The following values are all machine-learning estimates of the named functional's results, rather than calculations or measurements. Some random noise has been added.

For Ir(111) in contact with rutile-type RuO2(110) across an interface containing S at 7.7 atoms per nm² (remark: not checked against measurements), the relaxed film-substrate work of separation expected from estimated r2SCAN is 0.1 J/m2.
The predicted bulk-to-interface transfer energy (dopant energy at the best interface site minus that in the semiconductor) for the N_i defect at the Ge(111) face beneath a layer of Mo (remark: an idealized interface), using estimated r2SCAN, is -2.2 eV.
This section concerns the Cu_i defect bound to a vacancy with three Sb on neighbouring lattice sites in germanium, whose trapping energy (energy released when the neutral cluster binds one more neutral interstitial) in estimated HSE06 is 2.76 eV.
This section concerns an interstitial Co atom at the interface of SiGe(001) with an overlayer of alpha-FeSi2 (tetragonal) (remark: an idealized interface), whose interfacial segregation energy (energy at the preferred interface site, taking the semiconductor interior as zero) in estimated r2SCAN is -2.2 eV.
Density functional theory with estimated r2SCAN+rVV10 puts the relaxed separation energy per unit area for Rh(001) on LaScO3(100) (orthorhombic perovskite structure) with F at 6.6 atoms per nm² where the two meet (remark: this method failed a lab check: a work of adhesion's change between two substrates) at 2.7 J/m2.
When the Ti_i defect at the Si(111) face beneath a layer of Ti3Pt5 (remark: an idealized interface) is treated with estimated r2SCAN, the bulk-to-interface segregation energy is about -2.03 eV.
